Output of a DFT surrogate:

## chromium niobate (CrNbO4) (#12)
ML-r2SCAN+U results
hole mass: 6 m_e

## FrLiW3O10 (#62)
ML-r2SCAN meta-GGA results
hole mass: 4 m_e

## Ca6PoSe5 (#12)
ML-HSE06 with spin-orbit coupling where it matters, averaged at 300 K, over all directions results
mean hole mass in HSE06: 0.6 mₑ

## Cd4Te3Se (P-43m)
ML-r2SCAN+rVV10 results
hole mass: 0.6 m_e

## Ba2CaRe2N6 (C2/m)
ML-r2SCAN meta-GGA results
hole mass: 2.1 m_e

## C14H20N2O3S (#2)
ML-r2SCAN+rVV10 results
hole mass: 12 m_e

## C12H15BAs2 (P21/m)
ML-r2SCAN+rVV10 results
hole mass: 5 m_e

## BaZn(STe4)2 (#147)
ML-r2SCAN meta-GGA results
hole mass: 0.6 m_e

## Na2MgSi2O6 (#8)
ML-r2SCAN meta-GGA results
hole mass: 6 m_e

## AgCrP2Se6 (#5)
ML-r2SCAN+rVV10 results
hole mass: 1.1 m_e

## C15H13ClN2O2S (#2)
ML-r2SCAN+rVV10 results
hole mass: 10 m_e

## Cd3Ga2I8 (C2/m)
ML-r2SCAN+rVV10 results
hole mass: 1.2 m_e

## U3I4Cl8 (#58)
ML-r2SCAN+rVV10 results
hole mass: 12 m_e

## ZnAlPS (#29)
ML-HSE06 with spin-orbit coupling where it matters, averaged at 300 K, over all directions results
mean hole mass in HSE06: 0.7 mₑ

## Rb2CdGeB2Br2F10 (#2)
ML-r2SCAN+rVV10 results
hole mass: 4 m_e

## LaBr5 (#2)
ML-r2SCAN+rVV10 results
hole mass: 2.4 m_e

## Sn3NF8 (#113)
ML-r2SCAN+rVV10 results
hole mass: 4 m_e

## TlInO2 (R32)
ML-r2SCAN+rVV10 results
hole mass: 1.0 m_e

## CsMgAs (#129)
ML-r2SCAN+rVV10 results
hole mass: 0.8 m_e

## SrHfN2 (#129)
ML-r2SCAN, averaged at 300 K, over all directions results
mean hole mass: 0.7 mₑ

## Rb2CdTeSe (#11)
ML-r2SCAN+rVV10 results
hole mass: 1.1 m_e

## NiNb2O6 (P321)
ML-r2SCAN meta-GGA results
hole mass: 5 m_e

## LiNaHg2Br6 (R-3)
ML-r2SCAN+rVV10 results
hole mass: 2.5 m_e

## Sr2La2Ge4O13 (#15)
ML-r2SCAN meta-GGA results
hole mass: 10 m_e